# A fitted model's guesses (not first-principles results)

At the ML-r2SCAN+rVV10 level, tetragonal TiAl(110)/tetragonal CuInSe2(110) (remark: this method failed a lab check) shows a work of separation W_sep of 1.69 J/m².